compound & symmetry & functional & E$_{coh}$ [eV atom⁻¹] \\
\hline
AcSnSbO6 & P-31c & ML-r2SCAN & 5.3 \\